Rough figures, taken from calculations and perturbed at random

When O-vacancy-assisted migration of O-site Cl in tetragonal O₂Sn in P4₂/mnm (rutile, 3+ charge state) is calculated with approximate DFT-r2SCAN, the migration barrier (in all three dimensions) is 1.66 eV.
When Fᵢ-Hᵢ in alpha-quartz O₂Si is calculated with approximate DFT-HSE06 (remark: F_i can rearrange into a lower defect), the binding energy (positive if they attract) (F_i(-1) + H_i(+1) → F_i–H_i(0)) is 2.45 eV.
When Si-vacancy-assisted migration of Si-site B in hexagonal CSi in P6₃mc (4H, 2- charge state, unpaired electrons: 3) is calculated with approximate DFT-r2SCAN, the migration barrier (within the (0 0 1) plane) is 3.33 eV.
When Au_Si-Ge_Si in Si is calculated with approximate DFT-HSE06, the transition level above valence band (0/-1) is 0.87 eV.
We ran approximate DFT-HSE06 on Re_Mo in 2H-MoS₂ (remark: the donor level of Re_Mo is probably too deep; at or just beyond a band edge in HSE06) and found that its transition level below conduction band (0/-1) is 0 eV.
When Be_C-V_C in cubic C in Fd-3m is calculated with approximate DFT-HSE06, the binding energy (positive if they attract) (Be_C(0) + v_C(+1) → Be_C–v_C(+1)) is 4.24 eV.
When Be on Al's site next to Zr on Al's site in wurtzite AlN in P63mc is calculated with approximate DFT-HSE06 (remark: at or just beyond a band edge in HSE06), the transition level above valence band (-1/-2) is 6.38 eV.
When S hopping between interstitial positions in rhombohedral Al₂O₃ in R-3c (corundum, 2- charge state) is calculated with approximate DFT-r2SCAN, the migration barrier (in all three dimensions) is 2.22 eV.